BeScAlS4 in Imma, No. 74 / ML-r2SCAN meta-GGA / effective mass of electrons: 0.38 mₑ
AgGeF6 in P-1 / ML-r2SCAN meta-GGA / effective mass of electrons: 19.8 mₑ
LaCr2SbF12 in Pm / ML-r2SCAN+U / effective mass of electrons: 6.3 mₑ
Sr2NiTe3O12 in R-3m, No. 166 / ML-r2SCAN+U / effective mass of electrons: 0.44 mₑ
Cs16BeH14Br21F11 in Fmm2, No. 42 / ML-r2SCAN meta-GGA / effective mass of electrons: 0.50 mₑ
LiLaCu2F8 in I422, No. 97 / ML-r2SCAN meta-GGA / effective mass of electrons: 27.4 mₑ
TiZrPdO6 in P312, No. 149 / ML-r2SCAN+U / effective mass of electrons: 1.50 mₑ
K6BrF5 in C2/m / ML-r2SCAN+rVV10 / effective mass of electrons: 0.52 mₑ
CuWO4 in P2_1/c, No. 14 / ML-r2SCAN meta-GGA / effective mass of electrons: 1.68 mₑ
Y2CoAlO6 in P21/c / ML-r2SCAN+U / effective mass of electrons: 2.12 mₑ
RbCuSb2S4·H2O in Pnma, No. 62 / ML-r2SCAN meta-GGA / effective mass of electrons: 0.49 mₑ
Zn2PtPuO6 in C2/m / ML-r2SCAN meta-GGA / effective mass of electrons: 8.0 mₑ
KY(CO3)Cl2 in Pnma, No. 62 / ML-r2SCAN meta-GGA / effective mass of electrons: 3.6 mₑ
Ca2InNbO6 in P2_1/c, No. 14 / ML-r2SCAN meta-GGA / effective mass of electrons: 1.46 mₑ
LaTiS3Br in C2/m, No. 12 / ML-r2SCAN meta-GGA / effective mass of electrons: 2.8 mₑ
Lu2SiO4Se in Pbcm, No. 57 / ML-r2SCAN meta-GGA / effective mass of electrons: 1.18 mₑ
Ca2TaN3 in Cmc2_1, No. 36 / ML-HSE06 with spin-orbit coupling where it matters, over all directions / effective mass of electrons: 0.92 mₑ
Ba6Si2NF in P2_1/c, No. 14 / ML-r2SCAN+rVV10 / effective mass of electrons: 0.46 mₑ
SrGa2Ge2O8 in P2_1/c, No. 14 / ML-r2SCAN+rVV10 / effective mass of electrons: 0.41 mₑ
V3Bi4RhO16 in Cm, No. 8 / ML-r2SCAN meta-GGA / effective mass of electrons: 5.0 mₑ
MgTi2F10 in C2/c, No. 15 / ML-r2SCAN meta-GGA / effective mass of electrons: 8.5 mₑ
Ca4ZrAs4 in P-1 / ML-r2SCAN meta-GGA / effective mass of electrons: 1.08 mₑ
MgNiMnF6 in P-31c, No. 163 / ML-r2SCAN+U / effective mass of electrons: 19.8 mₑ
C3H3N3S3 in P-1, No. 2 / ML-r2SCAN, without spin-orbit coupling, over all directions / effective mass of electrons: 2.58 mₑ